According to ML-r2SCAN+rVV10, H₂₅C₂₅Br₂N₃O₁₀ [Pnna] has a largest gap in the vibrational density of states (VDOS) of 1315 cm⁻¹. According to ML-r²SCAN, InFeTeO₆ [P3̄1c] has a largest gap in the vibrational density of states (VDOS) of 29 cm⁻¹. At the ML-r2SCAN+rVV10 level, Ba₂Cu₂PdS₅ [C2/m] shows a largest gap in the vibrational density of states (VDOS) of 29 cm⁻¹. At the ML-r2SCAN+U+rVV10 level, PtF₅ [C2/c] shows a largest gap in the vibrational density of states (VDOS) of 120 cm⁻¹. According to ML-r²SCAN, CaVTe₃ [Cc] has a largest gap in the vibrational density of states (VDOS) of 18 cm⁻¹. According to ML-r²SCAN, Mg3VO2N2 [R-3m] has a largest gap in the vibrational density of states (VDOS) of 0 cm⁻¹. At the ML-r²SCAN level, Zr₃TiAs₄ [R3̄m] shows a largest gap in the vibrational density of states (VDOS) of 14 cm⁻¹. According to ML-r²SCAN, TlGaS [P31m] has a largest gap in the vibrational density of states (VDOS) of 46 cm⁻¹. According to ML-r²SCAN, Ba₃Ga₂Si₂ [Immm] has a largest gap in the vibrational density of states (VDOS) of 39 cm⁻¹. At the ML-r²SCAN level, Pu₅Si₃Sn₂S₂₀ [P1̄] shows a largest gap in the vibrational density of states (VDOS) of 97 cm⁻¹. According to ML-r²SCAN, La₃AgO₂S₃ [Pnma] has a largest gap in the vibrational density of states (VDOS) of 8 cm⁻¹. According to ML-r²SCAN, CeRuH₆ [R3̄m] has a largest gap in the vibrational density of states (VDOS) of 554 cm⁻¹.